Rough figures, taken from calculations and perturbed at random.

For a nearest-neighbor B(N)–Si(B) pair in h-BN, approximate HSE06 gives the (+/0) thermodynamic transition level below the conduction band edge as 2.90 eV.
Estimated (2+/+) thermodynamic transition level below the conduction band edge for Sc on Mg's site next to Ti on Mg's site in MgO (Fm-3m) (approximate HSE06): about 1.7 eV.
The approximate HSE06 number for the (2-/3-) thermodynamic transition level below the conduction band edge of a nearest-neighbor V(S)–V(W) pair in 2H-WS2 (P6_3/mmc, #194) (remark: v_S–v_W(-3) may not be converged; at or just beyond a band edge in HSE06) is about -0.3 eV.
The value we adopt for the approximate HSE06 (+/0) thermodynamic transition level below the conduction band edge of a nearest-neighbor F(O)–Zn(In) pair in cubic In2O3 is 2.4 eV.
Next is a nearest-neighbor Ga(Hf)–W(Hf) pair in ordered Hf0.5Zr0.5O2 (Pc, #7, ordered arrangement of the alloy atoms) (remark: some electrons of Ga_Hf–W_Hf(-4) may be the host's own; some electrons of Ga_Hf–W_Hf(-7) may be the host's own; Ga_Hf–W_Hf(-7) may not be converged; the host may rearrange around Ga_Hf–W_Hf(-7); a level of Ga_Hf–W_Hf may be missing), where approximate HSE06 puts the (4-/7-) thermodynamic transition level below the conduction band edge at -0.15 eV.
The approximate HSE06 (+/0) thermodynamic transition level below the conduction band edge for a nearest-neighbor Mg(Al)–Y(Al) pair in α-Al2O3 is 7.5 eV.
For a nearest-neighbor C(O)–F(i) pair in monoclinic HfO2 (remark: the host may rearrange around C_O–F_i(-1); C_O–F_i can rearrange into a lower defect), we find the approximate HSE06 (0/-) thermodynamic transition level below the conduction band edge to be 2.08 eV.
The value we adopt for the approximate HSE06 (-/2-) thermodynamic transition level below the conduction band edge of a nearest-neighbor Mo(W)–V(W) pair in 2H-WSe2 is 0.23 eV.
Turning to Ca on Zr's site next to Mg on Zr's site in monoclinic ZrO2 (P21/c) (remark: the host may rearrange around Ca_Zr–Mg_Zr(-1); the host may rearrange around Ca_Zr–Mg_Zr(-2)), the approximate HSE06 (-/2-) thermodynamic transition level below the conduction band edge amounts to about 3.25 eV.
Our approximate HSE06 estimate of the (+/-) thermodynamic transition level below the conduction band edge for a nearest-neighbor Mg(C)–C(i) pair in cubic diamond (C) (remark: Mg_C–C_i(+1) has rearranged away from the named sites) is 2.7 eV.
Result for a nearest-neighbor Al(Ge)–In(Ge) pair in diamond-cubic Ge (Fd-3m, #227), approximate HSE06 level, (0/-) thermodynamic transition level below the conduction band edge: about 0.73 eV.
Our approximate HSE06 estimate of the (+/0) thermodynamic transition level below the conduction band edge for a nearest-neighbor Be(Ga)–Si(Ga) pair in monoclinic Ga2O3 is 3.4 eV.
Approximate HSE06 predicts the (2+/+) thermodynamic transition level below the conduction band edge for a nearest-neighbor F(O)–La(Hf) pair in monoclinic HfO2 (P2_1/c, #14) (remark: the host may rearrange around F_O–La_Hf(+2)) to be 6.0 eV.
